Approximate values from a learned model for materials that may not exist (not first-principles results).

- Pt3Cu (Pnma), neutral Pt vacancy, Pt-rich: ML-r2SCAN change in net magnetisation 0.00 μB
- Sc9Ge3P2Pt4Se6 (P1), (20-3) surface, from the bulk band edges: ML-r2SCAN E_vac − E_CBM 3.76 eV
- Cu6La2Si (R-3m): ML-r2SCAN ε″ (interband, 5 eV) 7.49
- La3BiO7 (Cmcm): ML-r2SCAN vibrational Helmholtz free energy at 1000 K -288 meV per atom
- Au3Pt3Ni2Ca13 (P1): ML-r2SCAN resistivity–mean free path product along the best axis 30.1 ×10⁻¹⁶ Ω m²
- Sc8CAs3Te3 (R-3m): ML-r2SCAN reflectance R(λ_dip) 28.3 %
- RhPtIr6Zn2Mg2 (F222): ML-r2SCAN cell volume per atom 14.7 Å^3/atom
- NaLiAc2As2H2 (P4/nmm): ML-r2SCAN r2SCAN E_g w/o SOC 0.93 eV
- Ga2InSb3 (Cc), v_Ga, in the growth regime where the defect forms most readily: ML-r2SCAN+rVV10 with HSE06 band edges (remark: further charges may be stable) defect formation energy ΔH_D,q (q = +1, E_F = E_V) 1.99 eV
- In2SbS (P4/mmm): ML-r2SCANh magnetic moment 0.000 μB per atom
- TiBi2MgO6 (R3): ML-HSE06 refractive index n 2.30
- NiCeAs3 (Cmcm): ML-r2SCAN magnitude of the spin polarisation P at the Fermi energy 0.8 %
- Mn2CaN2 (P-3m1): ML-r2SCAN crystal density 4.69 g/cc
- PtAl5Ni (Cm): ML-r2SCAN resistivity–mean free path product along the best axis 11.7 ×10⁻¹⁶ Ω m²
- In2Mo3Si6 (P-1): ML-r2SCAN maximum local moment m_max 0.234 μB
- Ba8Cu5Si3IrPt18 (C2/m): ML-r2SCAN density of states at the Fermi energy 0.325 per eV per atom